Estimates, from a fitted model

Table. ML-estimated band gap [eV].
Pr3Cu2GeB3Te12: 0.71
Na4MgGe2S6 (C2): 3.15
CuAs3: 0.85
Cs0.98Rb0.02V2Br3O13: 2.46
Ba2CeO4: 3.76
Sr2ZnO2Ga2Se2: 2.15
CeGeTaO6: 3.09
Eu2SrAl2As4: 0.81